Estimates for ideal, clean interfaces

Q: What does estimated r²SCAN+rVV10 give for InBr(010) (Cmcm) on a Cu<sub>2</sub>CdSnTe<sub>4</sub>(001) (I-42m) substrate?
A: The work of separation is 0.4 J/m².

Q: What does estimated r²SCAN+rVV10 give for Pm-3m ZrRu(110) on Pm-3m Ca3PN(100) (remark: this method failed a lab check: work of separation)?
A: The work of separation is 2.1 J/m².

Q: What does estimated r²SCAN+rVV10 give for P213 PtAl(100) on I-42d CuInSe2(110) (remark: this method failed a lab check: work of separation)?
A: The work of separation is 1.1 J/m².

Task: estimate the estimated r²SCAN+rVV10 result for ZrO<sub>2</sub>(110) (Fm-3m) on a TbNiSb(110) (F-43m) substrate.
Answer: work of separation 1.7 J/m²